hexagonal Ba$_3$Al$_9$InPd$_2$ in P$\bar{6}$m2; ML-r²SCAN, quasi-harmonic to first order; r2SCAN-calculated average linear thermal expansivity at T = 300 K 14.2 ppm/°C
orthorhombic Eu$_4$Al$_3$Hg$_8$Pd in Cmcm; ML-r²SCAN, quasi-harmonic to first order; r2SCAN-calculated average linear thermal expansivity at T = 300 K 19.2 ppm/°C
cubic YTi in Pm$\bar{3}$m; ML-DFT-r2SCAN; average linear thermal expansion coefficient at 300 K 10.4 ppm/°C
cubic Al$_{15}$Fe$_3$Si$_{20}$Os$_2$ in Im$\bar{3}$m; ML-r²SCAN, quasi-harmonic to first order; r2SCAN-calculated average linear thermal expansivity at T = 300 K 9.4 ppm/°C
tetragonal Ta$_4$HO$_8$F$_3$ in I4$_1$/amd; ML-r²SCAN, quasi-harmonic to first order; r2SCAN-calculated average linear thermal expansivity at T = 300 K 2.7 ppm/°C
tetragonal Pd$_8$Ge in I4/mmm; ML-r²SCAN, quasi-harmonic to first order; r2SCAN-calculated average linear thermal expansivity at T = 300 K 13.2 ppm/°C
rhombohedral ZnSi$_4$B$_3$ in R3m; ML-DFT-r2SCAN; average linear thermal expansion coefficient at 300 K 5.7 ppm/°C
orthorhombic CaAl$_2$O$_4$ in Pnma; ML-r²SCAN, quasi-harmonic to first order; r2SCAN-calculated average linear thermal expansivity at T = 300 K 7.9 ppm/°C
monoclinic ordered TiGe$_{0.5}$Si$_{0.5}$ in P2$_1$/m; ML-DFT-r2SCAN; average linear thermal expansion coefficient at 300 K 9.1 ppm/°C
orthorhombic YNiGe in Pnma; ML-r²SCAN, quasi-harmonic to first order; r2SCAN-calculated average linear thermal expansivity at T = 300 K 12.2 ppm/°C
hexagonal ordered Zr$_{0.5}$Ti$_{0.5}$Sb in P$\bar{6}$2m; ML-DFT-r2SCAN; average linear thermal expansion coefficient at 300 K 9.4 ppm/°C
Po2Te in P3112; ML-DFT-r2SCAN; average linear thermal expansion coefficient at 300 K 18.0 ppm/°C
K2AgFeF6 in Fm-3m; ML-r²SCAN, quasi-harmonic to first order; r2SCAN-calculated average linear thermal expansivity at T = 300 K 21.9 ppm/°C
TiS2 in P-3m1; ML-r²SCAN+rVV10; average linear thermal expansion coefficient at 300 K 19.3 ppm/°C
monoclinic Ta$_4$V$_4$SiGeS$_{16}$ in C2/m; ML-DFT-r2SCAN; average linear thermal expansion coefficient at 300 K 11.4 ppm/°C
orthorhombic Re$_4$OsN in Pmm2; ML-r²SCAN, quasi-harmonic to first order; r2SCAN-calculated average linear thermal expansivity at T = 300 K 4.9 ppm/°C